{"formula": "Rb2SnPuS4", "sg": "P2/m", "xc": "ML-r²SCAN+rVV10", "electron effective mass [mₑ]": 9}
{"formula": "Ag5IrGa4", "sg": "#123", "xc": "ML-r²SCAN", "ΔE_f [eV/atom]": 0.0}
{"formula": "Sb2(SO4)3", "sg": "#14", "case": "H in an interstitial position", "xc": "ML-r²SCAN with HSE06 band edges", "remark": "further charges may be stable", "charge-state transition level (+1/0) referenced to the VBM [eV]": 3.4}
{"formula": "amorphous Si0.64Al0.32Sc0.04O1.301N0.346", "xc": "ML-r²SCAN", "remark": "a learned potential made the glass", "predicted E_gap (incl. tail states) [eV]": 3.5}